Machine-learning estimates for real and hypothetical materials.

With ML-r2SCAN+rVV10, we obtain for ScSe2 (P-3m1) a luminous transmittance of a 10 nm thick film of 71.4 %.
Calculations on Ti2AuIn (I4/mmm) with ML-r2SCAN yield a luminous transmittance of a 10 nm thick film of 27.1 %.
With ML-r2SCAN, we obtain for BaRh4Mg6 (P-6m2) a luminous transmittance of a 10 nm thick film of 27.2 %.
Calculations on Ta2ZnSi (P2_1/m) with ML-r2SCAN yield a luminous transmittance of a 10 nm thick film of 23.4 %.